Every entry in this file is a machine-learned estimate of what the listed functional would return, not a calculated or measured result. Some random noise has been added.

In this work, the best-site segregation energy for an interstitial N atom sitting between the Ca2N film and the Si(111) surface (remark: an idealized interface) at the ML-r2SCAN level is about -2.1 eV.
With ML-r2SCAN, the bulk-to-interface segregation energy for an extra Au atom between lattice sites at the boundary between Ge(110) and a film of NiSi2 (fluorite type) (remark: an idealized interface) is -1.7 eV.
Density functional theory with ML-r2SCAN puts the solute segregation energy (energy with the dopant at its preferred interface site less that with it in the semiconductor) for N on a host lattice site at the interface that Si(110) forms with YAu (relaxed from COD 1510318) (remark: an idealized interface) at about -3.97 eV.
The ML-r2SCAN result for the energy of segregation (dopant at the optimal interface site minus dopant in the semiconductor) of one Pd atom in an interstitial position at the buried interface of CuSe2-covered Si(001) (remark: an idealized interface) is about -0.6 eV.
This section concerns a single H interstitial at the buried interface of ScSi-covered Si(111) (remark: an idealized interface), whose best-site segregation energy in ML-r2SCAN is -1.14 eV.
For reference, the ML-r2SCAN segregation energy for one Co atom in an interstitial position sitting between the WNi4 film and the Ge(111) surface (remark: an idealized interface) is -1.9 eV.
Result for the ZrSi/Si(110) heterointerface hosting a substitutional Se atom (remark: an idealized interface), ML-r2SCAN level, segregation energy (minimum dopant energy over interface sites minus its energy within the semiconductor): about -2.2 eV.
Modelling an interstitial Hf atom at the interface that Si(111) forms with YB2 (relaxed from COD 1510853) (remark: an idealized interface) with ML-r2SCAN, one finds that the dopant segregation energy is -1.76 eV.
Question: For interstitial Al at the junction of alpha-FeSi2 (tetragonal) and SiGe(001) (remark: an idealized interface), what is the segregation energy (energy change on moving the dopant from inside the semiconductor to its most stable interface site) in ML-r2SCAN? Answer: -2.6 eV.
Note on interstitial vanadium sitting between the Ta3Sn film and the Si(110) surface (remark: an idealized interface): best-site segregation energy (interface minus semiconductor interior) with ML-r2SCAN is about -3.31 eV.
Density functional theory with ML-r2SCAN puts the segregation energy (energy change on moving the dopant from inside the semiconductor to its most stable interface site) for vanadium at an interstitial site at the interface of SiGe(001) with an overlayer of La5Si3 (remark: an idealized interface) at -1.9 eV.
In ML-r2SCAN, the dopant segregation energy (best interface site relative to the semiconductor interior, negative if the interface is preferred) associated with the Hf/Si(110) interface with one Mo atom in an interstitial position (remark: an idealized interface) is -2.3 eV.
When the W_i defect at the interface of SiGe(001) with an overlayer of Tm (remark: an idealized interface) is treated with ML-r2SCAN, the dopant segregation energy is -2.3 eV.
Estimated segregation energy (best interface site versus semiconductor bulk, negative values favour pile-up) for B occupying one Ge site at the boundary between Ge(111) and a film of Pd2Si (Fe2P type) (remark: an idealized interface) (ML-r2SCAN): -0.4 eV.
Next is TaNi2Ga on Si(110) with a substitutional Zn atom at the interface (remark: an idealized interface), where ML-r2SCAN puts the segregation energy per dopant atom at about -2.04 eV.
The dopant segregation energy (positive if the dopant prefers the semiconductor interior to every interface site) obtained with ML-r2SCAN for substitutional Te at the interface of Si(001) with an overlayer of Ta2AlC (remark: an idealized interface) is about -1.68 eV.
